ML-DFT-r2SCAN predicts that CuNiO8W2 (P-42m, #111) has a bulk modulus of 170 GPa.
ML-DFT-r2SCAN predicts that CaY2ReIrH12 (R3m) has a bulk modulus of 71 GPa.
ML-DFT-r2SCAN gives La2Cd3Sb3I4Br3 (P63/m) a bulk modulus of 15.7 GPa.
ML-DFT-r2SCAN gives TiMoRu2 (P4/mmm) a bulk modulus of 257 GPa.
ML-DFT-r2SCAN predicts that CsP6RbRh10 (P3m1, #156) has a bulk modulus of 93 GPa.
ML-DFT-r2SCAN gives As15La4W6Zn4 (P3m1, #156) a bulk modulus of 103 GPa.
ML-DFT-r2SCAN gives BaCuGe2Zn (I-4m2, #119) a bulk modulus of 66 GPa.
ML-DFT-r2SCAN gives Ba7YTa6Cu16O17 (C2/m) a bulk modulus of 100 GPa.